Machine-learning estimates, not calculations

Q: What does ML-estimated r²SCAN+rVV10 give for TiSe(10-10) covered by Zr(0001)?
A: The ideal work of separation (W_sep) is 2.46 J m⁻².

Task: estimate the ML-estimated r²SCAN+rVV10 result for Im-3m K(111) on Fm-3m BaO(100) (remark: this method failed a lab check: work of separation).
Answer: ideal work of separation (W_sep) 0.2 J m⁻²

Task: estimate the ML-estimated r²SCAN+rVV10 result for MgIn2S4(100) covered by CoB(210) (remark: this method failed a lab check: work of separation).
Answer: ideal work of separation (W_sep) 1.28 J m⁻²

Q: What does ML-estimated r²SCAN+rVV10 give for Si2N2O(110) covered by TmMg(100) (remark: this method failed a lab check: work of separation)?
A: The ideal work of separation (W_sep) is 2.91 J m⁻².

Q: What does ML-estimated r²SCAN+rVV10 give for GaAs(100) covered by ScAl3(100) (remark: this method failed a lab check: work of separation)?
A: The ideal work of separation (W_sep) is 1.74 J m⁻².

Task: estimate the ML-estimated r²SCAN+rVV10 result for P63/mmc Ti2AlC(0001) on Fd-3m LuRh2(110).
Answer: ideal work of separation (W_sep) 4.68 J m⁻²

Q: What does ML-estimated r²SCAN+rVV10 give for P63/mmc Mg(0001) on I4/mcm Co2B(110)?
A: The ideal work of separation (W_sep) is 2.99 J m⁻².

Task: estimate the ML-estimated r²SCAN+rVV10 result for the TaN-terminated Ta2N(11−21) (ε-Fe2N type)–Al(111) interface (remark: this method has passed no lab check, and failed one on pairs that react).
Answer: separation work 3.05 J m⁻²